monoclinic RuAgSb$_6$ (C2/m) by ML-r2SCAN+rVV10 -> ΔH$_f$ (incl. SOC) -0.05 eV/atom
La5Pt2Zn (I4/mcm), (110) surface by ML-r²SCAN -> mean of the two principal surface stresses (tension positive) 0.56 N/m
cubic Y$_3$Mn$_4$InB$_4$ (Pm$\bar{3}$m) by ML-r²SCAN -> imaginary part of the interband dielectric function at 5 eV 8.31
orthorhombic GeO (P2$_1$2$_1$2$_1$) by ML-r²SCAN -> c-axis hole mass m$_h$,c 1.12 m₀
Nb2Ta3Ru (R-3m) by ML-r²SCAN -> 11 component of the elastic stiffness tensor in Voigt notation 334 GPa
orthorhombic SrRhHg$_2$ (Cmcm) by ML-r²SCAN -> Poisson's ratio 0.351
rhombohedral IrNb$_2$B$_2$ (R3m) by ML-r²SCAN -> imaginary part of the interband dielectric function at 0.5 eV 67
tetragonal PdAl$_5$ (P4/mmm) by ML-r²SCAN -> B/G 2.23
LaSbAuGe3 (Fmmm) by ML-r²SCAN -> max. plasma freq. 4.96 eV
Ca2AlCuSb9Pt2 (Cmce) by ML-r²SCAN -> intensity reflection coefficient at 650 nm 55.0 %
orthorhombic Sr$_3$Zn$_8$Al$_3$ (Immm) by ML-r²SCAN -> 66 component of the elastic stiffness tensor in Voigt notation 39.7 GPa
CuFB (P4/nmm) by ML-r²SCAN -> imaginary part of the interband dielectric function at 3 eV 4.83